{"formula": "Fe2 Ni2 Ti1 W2 Zr1", "sg": "Amm2, No. 38", "xc": "ML-DFT (r2SCAN)", "heat of formation [eV per atom]": -0.08}
{"formula": "SrY2O4(001) [Pnma] deposited on ScVO4(100) [I41/amd]", "xc": "ML-r2SCAN+rVV10", "remark": "this method failed a lab check", "work of separation [J m⁻²]": 1.22}